Estimates, from a fitted model

# ML-estimated thermal conductivity [W/(m K)]; ML-estimated incompressibility [GPa]
ZnTe₀.₇₅S₀.₂₅ | 4.15 59
half-Heusler TiIrSn | 12.7 151
SbTe₂ | 6.0 35.3
Co2NiTe4 | 8.4 72
Na2Ge2O5 | 3.76 56
Ba₂GeTe₅ | 0.62 25.3
C2/c LiYbV₄S₁₂ | 1.80 49.3
NaLi₅Te₃ | 2.52 25.7
HfSbRh | 9.6 146
K₃Rb₁₂Ce₃Tl₂Cl₃₀ | 0.60 15.1
Sr₄Al₃Cu₂Cl₂₁ | 0.82 24.1
MnCoO₂ | 6.5 158
Sr₂H₃F | 3.15 44.6
P63mc Cs6MgO4 | 0.74 24.6
Ag₈GeO₆ | 0.96 83
Sn0.9Si0.1S | 0.83 31.2
EuHoO₃ | 4.06 150
Sb₀.₂Co₀.₈ | 14.4 140
CaTm₂Ge₂ | 5.8 70
Al₈As₁₈Ca₃In₈ | 2.54 61
Sc1.3Yb0.7Si2O7 | 5.1 160
Nb4Te4Ge | 1.21 56
P-3m1 CaMg2P2 | 6.6 58
Nb₄SnTe₄ | 1.27 56